Approximate values from a learned model for possibly hypothetical materials.

ML-DFT-r2SCAN run on AgCu2VTe4 [P-42m, tetragonal] finished: estimated band gap = 0.60 eV
ML-r2SCAN, averaged at 300 K, over all directions run on CuAlP2S6 [P2_1/c, monoclinic] finished: mean hole effective mass mh* = 2.14 m₀
ML-r2SCAN with HSE06 band edges run on film of RuGa on 4H-SiC (000-1) (remark: this method failed a lab check) finished: n-type Schottky barrier height = 1.77 eV
ML-DFT-r2SCAN run on Cd4Se5S [Pmmn, orthorhombic] finished: shear modulus G = 14.1 GPa